Estimates from a network trained on simulations for materials that may not exist:

With ML-r2SCAN+rVV10 with HSE06 band edges, we obtain for a cubic CsBr(110)/hexagonal SnS2(0001) heterostructure, coincidence cell 2 a valence offset (film less substrate) of 0.9 eV. Calculations on La3Bi2S (Immm) with ML-r2SCAN+rVV10 yield a plasma frequency of 3.0 eV.